ML estimates for possibly hypothetical materials (not calculations).

We ran ML-DFT (r2SCAN) on TiMg6Zn5 (Cmmm) and found that its VLT (10 nm film) is 16 %.
When Li2Al8Ni3Pd15 (P4/mmm) is calculated with ML-DFT (r2SCAN), the VLT (10 nm film) is 29 %.
When orthorhombic BaYSi4 (No. 55) is calculated with ML-DFT (r2SCAN), the VLT (10 nm film) is 33 %.
When orthorhombic Ca2MgZn2 (No. 65) is calculated with ML-DFT (r2SCAN), the VLT (10 nm film) is 46 %.
We ran ML-r2SCAN+rVV10 on orthorhombic Lu4S3 (No. 34) and found that its VLT (10 nm film) is 40 %.
We ran ML-DFT (r2SCAN) on MgO2Cu5B2 (P4/mbm) and found that its VLT (10 nm film) is 41 %.
We ran ML-DFT (r2SCAN) on tetragonal ScPbGa3 (No. 107) and found that its VLT (10 nm film) is 13 %.
When orthorhombic IrInAl (No. 62) is calculated with ML-DFT (r2SCAN), the VLT (10 nm film) is 32 %.
We ran ML-DFT (r2SCAN) on orthorhombic Hf42Mn6VCr7Si16 (No. 65) and found that its VLT (10 nm film) is 22 %.
When orthorhombic SrCu3Mg (No. 70) is calculated with ML-DFT (r2SCAN), the VLT (10 nm film) is 42 %.
When rhombohedral Sc2Fe3B2 (No. 160) is calculated with ML-DFT (r2SCAN), the VLT (10 nm film) is 22 %.
We ran ML-DFT (r2SCAN) on tetragonal ZnCu4Cr2 (No. 136) and found that its VLT (10 nm film) is 21 %.
We ran ML-DFT (r2SCAN) on Sr3Ca3Y3Ni9Ir8 (R-3m) and found that its VLT (10 nm film) is 24 %.
We ran ML-DFT (r2SCAN) on tetragonal RbSn2SeS2 (No. 123) and found that its VLT (10 nm film) is 50 %.
We ran ML-DFT (r2SCAN) on orthorhombic Mo3RuAl5B3 (No. 63) and found that its VLT (10 nm film) is 26 %.
When Ag2Rh4GaGe (P4/mmm) is calculated with ML-DFT (r2SCAN), the VLT (10 nm film) is 25 %.